# Estimates from a network trained on simulations for possibly hypothetical materials

ML-HSE06 + SOC predicts that the junction between AlSb0.25As0.75 and Ga0.1875In0.8125P on a (001) In0.125Ga0.875As substrate (remark: this method failed a lab check) has a CBO (In0.8125Ga0.1875P − AlAs0.75Sb0.25) of -0.26 eV.
ML-r²SCAN+rVV10 with HSE06 band edges gives the bcc Cs (100)/cubic C (100) contact (remark: this method failed a lab check) an n-type SBH of 3.59 eV.
ML-r2SCAN meta-GGA gives AlCdTa3O10TeF2 (P212121, #19) (temperature: 300) a r2SCAN-BTE orientationally averaged lattice thermal conductivity at 300 K in the isotopically pure limit of 1.71 W/(m·K).
ML-r2SCAN meta-GGA predicts that NbTlNiBRh5Se4 (P21/m, #11) has a predicted bandgap energy of 0.00 eV.
ML-RPBE gives the NiAuTe(010) surface (Pca21, #29) a ΔE_H (RPBE) of 0.30 eV.
ML-r2SCAN meta-GGA gives PdSnAg4Mg13 (C2/m, #12) a G of 25.8 GPa.
ML-r²SCAN on a learned potential's paths predicts that lanthanum vacancy diffusion in Ga3Pt2La (Cmcm, #63) (path: the easiest) has a migration energy ΔE_m of 2.28 eV.
ML-r²SCAN+U gives MgZnNiZr3S9 (P3) (remark: without LO-TO splitting) a highest phonon wavenumber at q = 0 (without LO–TO splitting) of 371 1/cm.
ML-r2SCAN meta-GGA predicts that BiCa2O2(SbO4) (Cmc21) has an ε_∞ (r2SCAN) of 3.65.
ML-r²SCAN with hybrid band edges predicts that the a-Zn0.8Si0.2O0.87N0.22/Si insulator-semiconductor interface (remark: a learned potential made the glass; this method failed a lab check) has a conduction band offset (CBO, barrier for electrons) of -0.26 eV.
ML-r2SCAN meta-GGA gives PtGa2La2 (Amm2, #38) a ħω_p of 2.83 eV.
ML-r2SCAN meta-GGA predicts that the W2AuTmO8(101) surface (P-1, #2) (remark: 4f levels left out) has an IP of 6.70 eV.
ML-r²SCAN+rVV10 gives TlHgIF2 (Cccm) a predicted bandgap energy of 1.75 eV.
an ML model of a dielectric-dependent hybrid + SOC gives the junction between BaTiO3 and Ag0.5K0.5NbO3 on a (001) KTaO3 substrate (remark: this method failed a lab check) a CBO (K0.5Ag0.5NbO3 − BaTiO3) of -0.38 eV.
ML-r2SCAN meta-GGA predicts that InS (Pnnm, #58) has an effective mass of a hole (m*_h) of 0.64 m0.
ML-r2SCAN meta-GGA predicts that PdZn3Mg8S12 (P1, #1) has a G of 21.1 GPa.
ML-r2SCAN meta-GGA predicts that Sr10Cu5Sn4P6Pd5 (P3m1) has a G of 31.9 GPa.
ML-r2SCAN meta-GGA gives the Sr5Se4O(11-20) surface (R3m, #160) an IP of 4.50 eV.
ML-r²SCAN+rVV10 gives BiK3O3 (P213, #198) a predicted bandgap energy of 3.65 eV.
ML-r²SCAN+rVV10 with HSE06 band edges gives germanium substituting for phosphorus in GaSi2Sn2P (P-1, #2) (remark: further charges may be stable) a charge-state transition level (+/0) referenced to the VBM of 0.01 eV.
ML-r2SCAN meta-GGA predicts that Zn2Sc2ZrN2 (C2/m, #12) has a G of 71 GPa.
ML-DFT (PBEsol) predicts that the Bi18Ga4BeZr30N(10-10) surface (P31m, #157) has a surface energy per unit area of 1.13 J/m2.
ML-r2SCAN meta-GGA gives Am2O2Se (P-3m1, #164) a bulk modulus B of 99 GPa.
ML-r²SCAN with HSE06 band edges predicts that silicon substituting for aluminum in AlIrTiMg (F-43m, #216) (remark: further charges may be stable) has a charge-state transition level (+/0) referenced to the VBM of 1.47 eV.
ML-r²SCAN+rVV10 with HSE06 band edges predicts that the cuprite Cu2O (111)/orthorhombic TiP2S6 (100) heterojunction has a VBO (Cu2O − TiP2S6) of 1.13 eV.
ML-r2SCAN meta-GGA predicts that Zr2AuTl3 (Amm2) has a formation enthalpy of -0.18 eV atom⁻¹.
ML-HSE06 hybrid DFT gives SnCa3Te4 (Pm-3m, #221) a predicted bandgap energy of 0.71 eV.
ML-HSE06 on a learned potential's paths gives oxygen vacancy diffusion in Sr4Sb2O (I-42d, #122) (ion charge: -2, path: the easiest) a migration energy ΔE_m of 2.10 eV.
ML-r2SCAN meta-GGA gives CdAuSr (Pnma, #62) a ħω_p of 4.09 eV.
ML-DFT-LDA predicts that the CoCeB4(203) surface (P4/mmm, #123) has a surface energy per unit area of 2.46 J/m2.
ML-r²SCAN+rVV10 predicts that SrHfSiO5 (C2/c) has an average electron effective mass of 0.81 m0.
ML-HSE06 hybrid DFT gives Ag5Sr2F12 (P-1, #2) a predicted bandgap energy of 1.66 eV.